NaGd4Ag3S8 [C2/c] by ML-HSE → estimated bandgap energy 2.64 eV
B$_3$AsSe$_2$ [P$\bar{3}$m1, #164] by ML-r2SCANh → optical permittivity ε$_{opt}$ 7.05
interface between Zr$_3$Sc and a-Al$_2$O$_3$ by ML-r²SCAN (remark: a learned potential made the glass) → unrelaxed work of adhesion 3.93 J/m²
Er2Ni2O5 [P4/mmm] by ML-HSE (remark: 4f levels left out) → estimated bandgap energy 1.72 eV
amorphous Ag$_{35}$Sb$_{35}$S$_{30}$ by ML-r2SCAN+rVV10 (remark: a learned potential made the glass) → density (d) 6.38 g/cm³
C$_{16}$H$_{13}$BrO$_3$ [P1, #1] by ML-r2SCAN+rVV10 → effective hole mass 9.3 m_e
LiFeTe$_2$ [Pc, #7] by ML-r²SCAN → estimated bandgap energy 0.66 eV
NiCoTe$_2$ [P$\bar{3}$m1, #164], neutral Te vacancy, Te-rich by ML-r2SCAN+rVV10 → formation energy 2.26 eV
YSbSe3 [P21/m], N on Se's site by ML-r2SCAN+rVV10 with HSE06 band edges (remark: further charges may be stable) → (0/-) CTL above the VBM 0.02 eV
amorphous Y45B33Nb22 oxide by ML-r²SCAN (remark: a learned potential made the glass) → DC dielectric constant 15.3
K$_3$Pb$_2$NpS$_6$ [C2/m, #12] by ML-r2SCAN+rVV10 → electron effective mass 10.9 m_e
Cu(111) on YOF(0001) (rhombohedral oxyfluoride structure) by ML-r2SCAN+rVV10 (remark: this method failed a lab check) → ideal work of separation 0.46 J/m²
lithium metahafnate (Li$_2$HfO$_3$) [C2/m, #12] by ML-HSE → estimated bandgap energy 6.39 eV
Ga$_{0.0625}$Al$_{0.9375}$As/Ga$_{0.375}$Al$_{0.625}$As heterojunction, pseudomorphic on InP(001) by ML-HSE06 with spin–orbit coupling (remark: this method failed a lab check) → E$_v$(Al$_{0.9375}$Ga$_{0.0625}$As) - E$_v$(Al$_{0.625}$Ga$_{0.375}$As) -0.18 eV
KNaMnSnCl$_6$ [P2$_1$/m, #11] by ML-r2SCAN+U+rVV10 (remark: without LO-TO splitting) → top zone-centre optical mode 280 cm^-1
Nb$_3$Ga on Cd$_2$SeTe(001) by ML-r²SCAN → areal energy density of the interface 0.39 J/m²